These calculated values have been blurred a little, so none is exact.

Modelling hafnium carbide on top of SiGe(100) (remark: this method failed its lab check) with approximate r2SCAN with HSE06 band edges, one finds that the electron Schottky barrier is about 0.29 eV.
This section concerns Cl migration by the interstitial mechanism in InP (F-43m, zinc-blende, charge +1), whose E_m (3D) in approximate HSE is 1.44 eV.
Using approximate r²SCAN, we find that the segregation energy from bulk Si0.5Ge0.5 for P in place of Ge or Si at the interface of Si0.5Ge0.5 on Si(111) (1.95×10¹⁴ per cm²) (remark: the alloy is an ordered stand-in) is -0.1 eV.
In the case of B substituting for Ge or Si at the interface between Si0.5Ge0.5 and the Ge(001) substrate (1.55×10¹⁴ per cm²) (remark: the alloy is an ordered stand-in), the site energy when replacing silicon in the interior of Si0.5Ge0.5, with the main interface site taken as zero from approximate HSE is about 0.14 eV.
In the case of P replacing Si in atomic layer 5 of the interface between amorphous Ti0.50(Si,Ge)0.50 and Si0.5Ge0.5 (site 3, coordinated to 4 Si, wide sample 4), the segregation energy ΔE_seg vs. bulk from approximate HSE06 (VASP, unrelaxed) is -0.3 eV.
Q: What is the approximate r²SCAN unrelaxed interfacial separation energy per unit area for the amorphous zirconia–BiHf interface (remark: a learned potential made the glass)? A: 2.22 J/m^2.
Result for Os-doped Ta at 700 K, approximate r²SCAN level, E_seg,min: about -0.12 eV.
With the approximate HSE functional, the E_bind for Cl_C (q = +2) + H_i (q = -1) → (Cl_C-H_i) (q = +1) (positive = bound) for a Cl–H defect pair (Cl_C–H_i) in 4H-SiC (P6_3mc, hexagonal) works out to 1.94 eV.
The metastable (3-/4-) thermodynamic transition level above the valence band edge for a Si–Si defect pair (Si_Sc–Si_Sc) in cubic Sc2O3 (Ia-3, cubic) (remark: some electrons of Si_Sc–Si_Sc(-4) may be the host's own), according to approximate HSE, is about 4.81 eV.
For a system consisting of a Sr–Cu defect pair (Sr_Hf–Cu_i) in monoclinic HfO2 (remark: the host may rearrange around Sr_Hf(0)), the approximate HSE E_bind for neutral defects (positive = bound) is about 6.17 eV.
In the case of a F–Zr defect pair (F_O–Zr_Hf) in baddeleyite-type HfO2, the (+/0) thermodynamic transition level above the valence band edge from approximate PBE0 is about 5.7 eV.
Going by approximate HSE, the E_bind for Fermi level at the conduction band minimum (positive = bound) for B on Si's site next to P on Si's site in zinc-blende SiGe (F-43m, an ordered alloy) (remark: B_Si–P_Si(0) can rearrange into a lower defect; B_Si(-1) can rearrange into a lower defect; P_Si(+1) can rearrange into a lower defect) should be about 0.13 eV.
Note that the approximate r2SCAN+rVV10 with HSE06 band edges ΔE_v (WSi2N4 relative to PtSe2) for the 2D heterostructure platinum diselenide/WSi2N4 (remark: this method failed a lab check: barrier for holes) is about 0.22 eV.
Approximate r²SCAN predicts the dopant segregation energy (interface minus Ge bulk) for B substituting for Ge or Si at the interface between Si0.5Ge0.5 and the Ge(001) substrate (1.55×10¹⁴ per cm²) (remark: the alloy is an ordered stand-in) to be 0.00 eV.
For a system consisting of N substituting for Sb at the InAs/GaSb(001) heterointerface (1.33×10¹⁴ per cm²), the approximate r²SCAN change in the band discontinuities ΔE_v and ΔE_c (InAs minus GaSb) is about 0.1 eV.
The ΔE_v (MoSi2N4 relative to Bi2Te3) for the 2D heterostructure bismuth telluride/MoSi2N4 (remark: this method failed a lab check: barrier for holes), according to approximate r2SCAN+rVV10 with HSE06 band edges, is about -0.07 eV.
Q: What is the approximate HSE E_m (3D) for Zr interstitial migration in cubic GaAs (F-43m, cubic, zinc-blende, charge state +2, unpaired electrons: 2) (remark: The search reached its limit of time before it had tried every likely hop, so a lower path is likelier than usual; If the spin changes on the way, to 0 unpaired electrons, the barrier in r2SCAN could be as low as 1.20 eV; If the spin changes on the way, to 0 unpaired electrons, the barrier in HSE06 could be as low as 1.32 eV)? A: 1.5 eV.
At the approximate r²SCAN level, the unrelaxed interfacial separation energy per unit area for the amorphous hafnium oxide–Rh3Mo interface (remark: a learned potential made the glass) is 1.69 J/m^2.
